Estimates, from a fitted model

# ML-estimated Debye temperature [kelvins]; ML-estimated volume per atom [Å³/atom]; ML-estimated shear modulus [GPa]; ML-estimated thermal conductivity [W/(m K)]
NiBSe is 363 12.71 56 14.2
Rb₄CdAs₂ (rubidium cadmium arsenide) is 138 42.2 6.6 0.95
ScAs₃Se₅ is 204 24.6 17 1.42
Ta₀.₉₅Nb₀.₀₅CuS₃ (tantalum niobium copper sulfide) is 243 19.87 24 1.71
Ca₀.₇₅Sr₀.₂₅Mg₃P (calcium strontium magnesium phosphide) is 399 23.4 31 13.5
Mg₄.₈₃Ni₉.₁₇P₇ (magnesium nickel phosphide) is 429 12.79 67 13.8
Fe0.85Rh1.15 is 382 13.42 80 35.2
La₃Ni₁.₉₄Fe₀.₀₆B₂N₂.₉ is 323 14.31 63 13.1
intermetallic In₃FeIr is 245 19.20 51 4.23
NaTi1.92Nb0.08O4 is 618 10.81 69 2.95
V0.54Nb0.46 is 301 15.94 39 20.5
NdSbSe is 243 26.5 36 9.2
AgVZnO₄ (silver vanadium zinc oxide) is 314 12.97 25 1.20
Nb₀.₃Ta₀.₇B₂ (niobium tantalum boride) is 680 8.87 220 66
LuCoSi₅ (lutetium cobalt silicide) is 492 15.54 73 19.0
Fe0.3Mn0.7 is 430 12.12 76 10.9
LaCu0.4Te1.5Se0.5 is 217 28.4 27 1.09
intermetallic EuIr₅ is 268 17.23 110 24.3
Cs₂H₅C₆SOF₃ is 180 14.73 5.2 0.99
Ba0.8245Sr0.0255Ir4As12 is 306 19.03 71 4.68
Mo₄P₂₀Te is 505 16.90 77 8.2
GePt₂Tb is 254 18.20 57 11.0
beryllium phosphide is 751 12.79 75 19.6
intermetallic CePtHg is 170 22.6 31 11.4
YCuIn2 is 278 21.2 41 29.9
WO₂.₂₃F₀.₇₇ is 309 13.72 64 17.4
intermetallic Ca₂Ni₂Al is 336 20.1 32 26.1
LaAg₃Si₂ (lanthanum silver silicide) is 293 19.45 45 12.2
Nd₂Rh₅B₄ (neodymium rhodium boride) is 411 13.59 90 18.0
PtAs (platinum arsenide) is 196 17.02 34 19.8
TmOAl is 391 15.82 70 15.6
intermetallic PdPrRu₄ is 274 16.65 57 12.9